Output of a DFT surrogate for possibly hypothetical materials (not simulated directly).

- a-(Nb2O5)0.83(Y2O3)0.17: ML-r2SCAN with HSE06's shift (remark: a learned potential made the glass; this method failed a lab check) estimated optical band gap Eg from the Tauc plot 4.25 eV
- a-(Ta2O5)0.418(WO3)0.454(TiO2)0.128: ML-r2SCAN with HSE06's shift (remark: a learned potential made the glass; this method failed a lab check) estimated optical band gap Eg from the Tauc plot 4.15 eV
- amorphous Ge49As26Se25: ML-r2SCAN with HSE06's shift (remark: a learned potential made the glass; this method failed a lab check) estimated optical band gap Eg from the Tauc plot 0.54 eV
- a-(Al2O3)0.552(SiO2)0.4(B2O3)0.048: ML-r2SCAN with HSE06's shift (remark: a learned potential made the glass; this method failed a lab check) estimated optical band gap Eg from the Tauc plot 6.01 eV
- a-(SiO2)0.7(TiO2)0.16(BaO)0.14: ML-r2SCAN with HSE06's shift (remark: a learned potential made the glass; this method failed a lab check) estimated optical band gap Eg from the Tauc plot 4.67 eV
- amorphous As36Sb15Se49: ML-r2SCAN with HSE06's shift (remark: a learned potential made the glass; this method failed a lab check) estimated optical band gap Eg from the Tauc plot 1.31 eV
- amorphous Zr86Ni14 oxide: ML-r2SCAN with HSE06's shift (remark: a learned potential made the glass; this method failed a lab check) estimated optical band gap Eg from the Tauc plot 4.75 eV
- a-Ge6As17Sb13Se64: ML-r2SCAN with HSE06's shift (remark: a learned potential made the glass; this method failed a lab check) estimated optical band gap Eg from the Tauc plot 1.56 eV
- amorphous Fe85Ca15 oxynitride with 12% N: ML-r2SCAN with HSE06's shift (remark: a learned potential made the glass; this method failed a lab check) estimated optical band gap Eg from the Tauc plot 3.55 eV
- amorphous Si63Ti19La14Al4 oxide: ML-r2SCAN with HSE06's shift (remark: a learned potential made the glass; this method failed a lab check) estimated optical band gap Eg from the Tauc plot 4.69 eV
- a-(SiO2)0.788(Al2O3)0.17(Nb2O5)0.042: ML-r2SCAN with HSE06's shift (remark: a learned potential made the glass; this method failed a lab check) estimated optical band gap Eg from the Tauc plot 4.87 eV
- a-La0.55Al0.4Ta0.05O0.841N0.473: ML-r2SCAN with HSE06's shift (remark: a learned potential made the glass; this method failed a lab check) estimated optical band gap Eg from the Tauc plot 3.51 eV
- a-Sb24Te43S33: ML-r2SCAN with HSE06's shift (remark: a learned potential made the glass; this method failed a lab check) estimated optical band gap Eg from the Tauc plot 0.75 eV
- a-Ge32As30Se38: ML-r2SCAN with HSE06's shift (remark: a learned potential made the glass; this method failed a lab check) estimated optical band gap Eg from the Tauc plot 0.98 eV
- a-(SiO2)0.726(Al2O3)0.21(Y2O3)0.064: ML-r2SCAN with HSE06's shift (remark: a learned potential made the glass; this method failed a lab check) estimated optical band gap Eg from the Tauc plot 6.55 eV
- a-(Sc2O3)0.361(HfO2)0.639: ML-r2SCAN with HSE06's shift (remark: a learned potential made the glass; this method failed a lab check) estimated optical band gap Eg from the Tauc plot 5.42 eV